Estimated by a model fitted to DFT

1. Pbcm CaNb₂O₄ (100)/Ibam SiSe₂ (110) interface: surrogate r2SCAN+rVV10 work of separation per unit area 0.8 J m-2